Estimates, from a fitted model

compound | ML-estimated band gap [eV]
Ag₃NbS₃.₇₆Se₀.₂₄ 2.31
TbBiP₂O₈ 4.39
Er₂ZnSe₄ 1.89
Zn₀.₅₂Mg₀.₄₈Ga₂O₄ 4.73
Na2Hf3ZnSn3O14 4.45
Mg₇Ti₄H₂O₁₆ 3.94
RbLuP₄O₁₂ 7.53
Gd₃Al₀.₁₁Ga₀.₈₉O₆ 5.45